Compound & Method & Remark & Result \\
\hline
InxAl1−xN (x = 0.25)–InxGa1−xN (x = 0.1875) heterointerface grown on GaN(0001) & ML-HSE06 + spin-orbit coupling & this method failed a lab check & Ec(In0.1875Ga0.8125N) - Ec(In0.25Al0.75N) -0.60 eV \\
Al0.625Ga0.375As0.5Sb0.5–In0.5625Al0.4375As0.8125P0.1875 heterointerface grown on InP(001) & ML-HSE06 + spin-orbit coupling & this method failed a lab check & Ec(In0.5625Al0.4375As0.8125P0.1875) - Ec(Al0.625Ga0.375As0.5Sb0.5) -0.54 eV \\
GaP1−xSbx (x = 0.4375)–GaAs heterointerface grown on Si0.95Ge0.05(110) & ML-HSE06 + spin-orbit coupling & this method failed a lab check & Ec(GaAs) - Ec(GaP0.5625Sb0.4375) 0.18 eV \\
AlAs1−xSbx (x = 0.3125)–InxGa1−xP (x = 0.25) heterointerface grown on GaAs(001) & ML-HSE06 + spin-orbit coupling & this method failed a lab check & Ec(In0.25Ga0.75P) - Ec(AlAs0.6875Sb0.3125) 0.19 eV \\
Ge–ZnS1−xSex (x = 0.75) heterointerface grown on Si0.25Ge0.75(001) & ML-HSE06 + spin-orbit coupling & this method failed a lab check & Ec(ZnS0.25Se0.75) - Ec(Ge) 0.04 eV \\
InxGa1−xAs (x = 0.125)–AlxGa1−xAs (x = 0.5625) heterointerface grown on InP(001) & ML-HSE06 + spin-orbit coupling & this method failed a lab check & Ec(Al0.5625Ga0.4375As) - Ec(In0.125Ga0.875As) 0.62 eV \\
Zn0.1875Cd0.8125S/AlAs0.8125Sb0.1875 on In0.375Ga0.625As(001) & ML-HSE06 + spin-orbit coupling & this method failed a lab check & Ec(AlAs0.8125Sb0.1875) - Ec(Zn0.1875Cd0.8125S) 0.75 eV \\
In0.1875Ga0.8125As0.1875P0.8125–ZnS0.625Se0.1875Te0.1875 heterointerface grown on InP(001) & ML-HSE06 + spin-orbit coupling & this method failed a lab check & Ec(ZnS0.625Se0.1875Te0.1875) - Ec(In0.1875Ga0.8125As0.1875P0.8125) 0.15 eV \\